Throughout this document, values are a machine-learned model's estimates of what the named functional would produce, not calculations or measurements. Some random noise has been added.

Within ML-predicted HSE06, the total neutral-cluster binding energy for a monovacancy with one Si and one As substituted in its first shell in Ge comes to 1.7 eV.
The predicted interfacial dopant segregation energy for substitutional Al at the buried interface of V3Ge (relaxed from COD 1538974)-covered Si(001) (remark: an idealized interface), using ML-predicted r2SCAN, is -1.8 eV.
The table lists the ML-predicted HSE06 neutral-pair binding energy (positive when the pair is more stable than its separate neutral parts) for one S atom in an interstitial position immediately neighbouring the Fe_i defect in In2O3 as 2.0 eV.
Method: ML-predicted r2SCAN; property: segregation energy per dopant atom; structure: interstitial O at the boundary between Ge(001) and a film of amorphous TiZrO4 (remark: an idealized interface; a learned potential made the glass); value: -0.6 eV.
The ML-predicted HSE06 functional places the sequential binding energy (energy with which the preformed neutral cluster holds one further neutral interstitial) for the B interstitial attached to the dopant-decorated vacancy S3V in Ge at 1.5 eV.
The value we adopt for the ML-predicted HSE06 defect binding energy (pair and separate parts all uncharged, positive means bound) of the Na-on-W substitution and a vacancy left by a missing W atom on neighbouring sites in monolayer WS2 is 0.72 eV.
In this work, the pairwise binding energy for a single Si atom replacing O with the Li interstitial as its nearest neighbour in La2O3 (P-3m1) (remark: all defects neutral) at the ML-predicted HSE06 level is 2.6 eV.
The value we adopt for the ML-predicted HSE06 defect-pair binding energy (all species neutral, positive for attraction) of the 1NN complex of one Cu atom in an interstitial position with Br at a site normally held by Si in SiGe is 1.4 eV.
Q: What is the ML-predicted HSE06 pair binding strength (energy by which the neutral pair lies below its separate neutral constituents) for a single Na interstitial immediately neighbouring an interstitial Ni atom in rutile GeO2? A: about 0.8 eV.
Result for a substitutional Zr atom in the first coordination shell of an interstitial Li atom in silicon, ML-predicted HSE06 level, pair binding strength (energy by which the neutral pair lies below its separate neutral constituents): 0.3 eV.
The ML-predicted HSE06 functional places the neutral binding energy (referenced to the two isolated neutral defects, positive if pairing is favoured) for substitutional S on the Se site and a single H interstitial in adjacent positions in the bulk 2H-WSe2 lattice at 0.04 eV.
At the ML-predicted HSE06 level, the defect binding energy (pair and separate parts all uncharged, positive means bound) for Cd at a site normally held by Ge in the first coordination shell of a single Ag interstitial in Ge (Fd-3m) is 1.5 eV.
If you need the relaxed work of separation (cost per unit area of detaching the film, with the impurity on the more favourable face) for the Pt(001)/paratellurite-type TeO2(101) junction incorporating an amount of C equivalent to 1/3 ML (remark: this method failed a lab check: a work of adhesion's change between two substrates), ML-predicted r2SCAN+rVV10 gives about 0.84 J/m².
For an interface holding H at a coverage of 0.67 ML between Ru(0001) and Sr-ended orthorhombic perovskite-type SrSnO3(010) (remark: this method failed a lab check: a work of adhesion's change between two substrates), we find the ML-predicted r2SCAN+rVV10 work of separation (relaxed, with the impurity staying on whichever surface gives the lower energy) to be 1.0 J/m².
Note on Se on the Si sublattice at the boundary between SiGe(001) and a film of amorphous Ti0.8Si0.2O2 (remark: an idealized interface; a learned potential made the glass): interface segregation energy with ML-predicted r2SCAN is -1.1 eV.
The ML-predicted r2SCAN prediction for the separation energy per unit area (after relaxation, impurity kept on the side that minimizes the energy) of Tl(0001) on TaN-ended TaN(11-21) (ε-TaN structure) with 1.9 Mg atoms per square nanometre trapped beneath the film (remark: not checked against measurements) is 1.0 J/m².
